compound  symmetry  case  functional  remark  result
Ti₃Fe₄Bi₂Sb₃ (titanium iron bismuth antimonide)  #59  -  ML-r2SCAN  -  rigidity modulus 35.4 GPa
Sn4Se4S  I4/m  -  ML-r2SCAN  -  ρ(300 K) 75 micro-ohm cm
CuSr₂F₆ (copper strontium fluoride)  #136  -  ML-r²SCAN and HSE06  -  high-frequency relative permittivity 2.05
Zn₂CrOsO₆ (zinc chromium osmium oxide)  #14  -  ML-r²SCAN+U  -  CBM effective mass 1.79 m_0
Zr₂NbS₆ (zirconium niobium sulfide)  #12  (201̄) surface  ML-r²SCAN+rVV10  -  surface energy 0.24 J/m2
film of YSb on diamond(111)  -  -  ML-r2SCAN  -  interfacial energy σ 3.41 J/m2
Ga5As3Se3  Cm  temperature: 300  ML-r²SCAN+rVV10  -  κ_L (avg., isotopically pure, 300 K, r2SCAN-BTE) 11.4 W/(m K)
Ga₂CuPN₄  #31  -  ML-r2SCAN  -  predicted E_gap 1.77 eV
Cm AlGa₃N₄(010) [wurtzite (11-20)] grown on I4₁/amd Sn(100)  -  -  ML-r²SCAN+rVV10  this method failed a lab check  separation work 1.18 J/m2
melt-quenched amorphous Sr-Si-Ti-O-N (cation ratio Sr:Si:Ti = 48:45:7, N/(N+O) = 0.12)  -  -  ML-HSE06  a learned potential made the glass  predicted gap with tail states 4.22 eV
NiCuTa₄Hf₄Ge₂  #156  -  ML-r2SCAN  -  ρ(300 K) 99 micro-ohm cm
Ca₃Tl/a-Al₂O₃ interface  -  -  ML-r2SCAN  a learned potential made the glass  unrelaxed W_sep 2.63 J/m2
ordered Zn₀.₅Cd₀.₅CaS₂  #121  -  ML-r2SCAN  -  r2SCAN-calculated ε_inf 4.44
LaNF6  P63/m  -  ML-GW (G0W0 from r²SCAN)  -  predicted E_gap 8.45 eV
(110)-oriented CrPO₄F surface  #15  -  ML-r²SCAN+U  -  ionization potential (IP) 8.51 eV
(010)-oriented cesium peroxide surface  #71  -  ML-r2SCAN  -  surface energy 0.18 J/m2